Compound  Space group  Method  Result
Ca$_{2}$PdIr  Fm$\bar{3}$m  ML-r²SCAN  formation energy -0.38 eV/atom
ML SnSe$_{2}$ contacted by W(111)  -  ML-r2SCAN+rVV10  unrelaxed work of separation 6.38 J/m²